Estimates, from a fitted model

For each compound: ML-estimated thermal conductivity λ [W/(m K)]; ML-estimated Debye temperature [K]; ML-estimated shear modulus [GPa]; ML-estimated average atomic volume [Å³]
Gd2TiO5: 3.27 422 65 14.03
Na<sub>2</sub>AlB<sub>5</sub>O<sub>10</sub>: 3.04 511 30.0 11.15
Ge0.44Sn0.56O2: 38.9 612 113 10.76
ZnAl1.977Cr0.023O4: 10.6 751 106 9.51
TlCeSe<sub>2</sub>: 1.03 173 19.9 30.5
LaCoSO: 2.67 297 41.5 16.83
Pb<sub>0.93</sub>Sn<sub>0.07</sub>S: 1.37 197 28.9 26.1
cubic CeF₆Rb₃ (space group No. 225): 1.14 223 13.6 22.2
Zn<sub>2</sub>GaBiTe<sub>5</sub>: 1.00 184 16.9 30.5
LuAgSe<sub>2</sub>: 0.95 192 24.2 24.1
LaAs<sub>0.81</sub>Sb<sub>0.19</sub>: 2.17 257 37.7 30.0
Cd<sub>0.49</sub>Be<sub>0.51</sub>Te: 3.39 217 22.8 27.3
Ag2Hg3Se4: 0.431 138 13.6 25.5
FeTlO₂: 3.50 245 24.6 15.91
Mn<sub>4</sub>Zn<sub>3</sub>GeAs<sub>6</sub>: 2.63 278 32.2 19.57
Zr<sub>2</sub>AsSe: 10.4 363 65 20.0